* monolayer MoSSe (S side down) on Sc(0001): ML-r2SCAN+rVV10 with HSE06 band edges (remark: this method failed a lab check) barrier height Φ_Bn 0.64 eV
* Hf(0001)/PtTe2 monolayer contact: ML-r2SCAN+rVV10 with HSE06 band edges (remark: this method failed a lab check) barrier height Φ_Bn 1.01 eV
* W(100)/PtTe2 monolayer contact: ML-r2SCAN+rVV10 with HSE06 band edges (remark: this method failed a lab check) barrier height Φ_Bn 1.22 eV
* Pb(100)/PbI2 monolayer contact: ML-r2SCAN+rVV10 with HSE06 band edges (remark: this method failed a lab check) barrier height Φ_Bn -0.24 eV
* monolayer Bi2Se3 on Tl(0001): ML-r2SCAN+rVV10 with HSE06 band edges (remark: this method failed a lab check) barrier height Φ_Bn -0.89 eV
* NiSi2(111)/BiOCl monolayer contact: ML-r2SCAN+rVV10 with HSE06 band edges (remark: this method failed a lab check) barrier height Φ_Bn -0.09 eV
* VTe2/Bi2Se3 monolayer contact: ML-r2SCAN+rVV10 with HSE06 band edges (remark: this method failed a lab check) barrier height Φ_Bn -0.43 eV
* Pd(110)/MoSi2N4 monolayer contact: ML-r2SCAN+rVV10 with HSE06 band edges (remark: this method failed a lab check) barrier height Φ_Bn 0.45 eV